Within ML-hybrid DFT (HSE06), O on P's site in Ga3AlP4 in P-43m (remark: further charges may be stable) is found to have a (+1/0) thermodynamic transition level above the valence band edge of 1.34 eV.

Within ML-DFT (r2SCAN), Ra(N3)Cl in P2_1/m (remark: without LO-TO splitting) is found to have a highest-frequency Γ mode without LO–TO splitting of 2224 1/cm.

Ge0.17Te0.07Se0.29S0.47 glass was studied in an ML model of a learned potential, where its mass density (ρ) equals 3.20 g cm⁻³.

Y2ZnO4 in Pnma was studied in ML-DFT (r2SCAN), where its effective mass of electrons equals 0.52 m₀.